Estimates for ideal, clean interfaces

formula & theory & interfacial work of separation [J m⁻²] \\
\hline
XeF$_2$(101) [I4/mmm] covered by LaAsTe(100) [Pnma] & surrogate r2SCAN+rVV10 & 2.23 \\
FeNi$_3$(110) [Pm$\bar{3}$m] covered by ThRh$_3$(100) [Pm$\bar{3}$m] & surrogate r2SCAN+rVV10 & 4.75 \\